glaserite-type K3NaMo2O8 (P-3m1) by ML-HSE -> estimated energy gap including spin-orbit interaction 6.1 eV
monoclinic Cs10AgBiSn4Nb4Te20 (C2) by ML-r²SCAN -> estimated energy gap including spin-orbit interaction 1.0 eV
orthorhombic BiPbO2 (Pbca) by ML-r2SCAN+U -> estimated energy gap including spin-orbit interaction 0.8 eV
Cu3Te8 (R-3) by ML-r2SCAN+rVV10 -> estimated energy gap including spin-orbit interaction 0.0 eV
orthorhombic Na3Ba2YbBi3 (Amm2) by ML-HSE -> estimated energy gap including spin-orbit interaction 0.5 eV
monoclinic BaNa2Zn5GeP6 (C2/m) by ML-r²SCAN -> estimated energy gap including spin-orbit interaction 0.3 eV
Pd8Ag2Sb (C2/m) by ML-r²SCAN -> estimated energy gap including spin-orbit interaction 0.0 eV
cubic Cs2CdMnBr6 (Fm-3m) by ML-r2SCAN+U+rVV10 -> estimated energy gap including spin-orbit interaction 1.6 eV
orthorhombic Ti6Re5Ir (Immm) by ML-r²SCAN -> estimated energy gap including spin-orbit interaction 0.0 eV
monoclinic Ba2SrAl2P4 (C2/m) by ML-LAK -> estimated energy gap including spin-orbit interaction 1.0 eV
tetragonal Sr2ZnIn (P4/mmm) by ML-r²SCAN -> estimated energy gap including spin-orbit interaction 0.0 eV
monoclinic CdCuGe2O6 (C2/c) by ML-r2SCAN+U -> estimated energy gap including spin-orbit interaction 1.9 eV